Surrogate-model predictions

## IrO2(100)/Au(110) interface
ML-predicted r2SCAN+rVV10 results
work of separation: 1.4 J m⁻²

## Na(110)/Ag(100) interface
ML-predicted r2SCAN+rVV10 results
work of separation: 1.17 J m⁻²

## R-3 Y6WO12(11-20) on R-3 ScCl3(0001)
ML-predicted r2SCAN+rVV10 results
work of separation: 0.33 J m⁻²

## RhTe(10-10)/PtGe(001) interface
ML-predicted r2SCAN+rVV10 results
work of separation: 1.14 J m⁻²

## TaSi2(10-10)/ZrIr3(110) interface
ML-predicted r2SCAN+rVV10 results
work of separation: 5.72 J m⁻²

## Ti2O3(0001)/YNi2(111) interface
ML-predicted r2SCAN+rVV10 results
work of separation: 3.28 J m⁻²

## Ta(100)/TiGa3(112) interface
ML-predicted r2SCAN+rVV10 results
work of separation: 3.59 J m⁻²

## P63/mmc Hf(10-10) on I4/mmm SrO2(001)
ML-predicted r2SCAN+rVV10 results
remark: this method failed a lab check: work of separation
work of separation: 7.93 J m⁻²

## KYS2(0001)/trigonal La2O3(01-11) interface
ML-predicted r2SCAN+rVV10 results
work of separation: 0.35 J m⁻²

## Sr(10-10)/Bi2Te2S(0001) interface
ML-predicted r2SCAN+rVV10 results
remark: this method failed a lab check: work of separation
work of separation: 1.27 J m⁻²

## Pm-3m PaIr3(100) on I4/mmm In(101)
ML-predicted r2SCAN+rVV10 results
work of separation: 3.59 J m⁻²

## BaSe3(001)/hexagonal CdSe(11-20) interface
ML-predicted r2SCAN+rVV10 results
work of separation: 0.5 J m⁻²

## F-43m BeTe(110) on P63/mmc YCuO2(11-20)
ML-predicted r2SCAN+rVV10 results
work of separation: 1 J m⁻²

## TiGe2(001)/t-ZrO2(001) interface
ML-predicted r2SCAN+rVV10 results
remark: this method failed a lab check: work of separation
work of separation: 1.47 J m⁻²

## TaNi2(110)/TmMg(100) interface
ML-predicted r2SCAN+rVV10 results
work of separation: 3.52 J m⁻²

## Ba3SnO(110)/Zn(10-10) interface
ML-predicted r2SCAN+rVV10 results
work of separation: 1.03 J m⁻²

## PtGe(001)/Ru(10-10) interface
ML-predicted r2SCAN+rVV10 results
work of separation: 3.5 J m⁻²

## R-3m Ge4As2Te7(0001) on P-6m2 GaSe(0001)
ML-predicted r2SCAN+rVV10 results
work of separation: 0.2 J m⁻²

## NbAs(001)/FeNi3(110) interface
ML-predicted r2SCAN+rVV10 results
work of separation: 5.29 J m⁻²

## LaAsTe(001)/In4Se3(100) interface
ML-predicted r2SCAN+rVV10 results
work of separation: 0.95 J m⁻²

## P63/mmc Cd(10-10) on Pm-3m YPd3(110)
ML-predicted r2SCAN+rVV10 results
work of separation: 2.99 J m⁻²

## Ta2B(001)/rhombohedral BaTiO3(11-20) interface
ML-predicted r2SCAN+rVV10 results
remark: this method failed a lab check: work of separation
work of separation: 2.1 J m⁻²

## Cr5B3(001)/SnO(001) interface
ML-predicted r2SCAN+rVV10 results
remark: this method failed a lab check: work of separation
work of separation: 1.9 J m⁻²

## NiAl(110)/KBr(001) (rock salt type) stack
ML-predicted r2SCAN+rVV10 results
remark: this method failed a lab check: a work of adhesion's change between two substrates
work of separation: 0.35 J m⁻²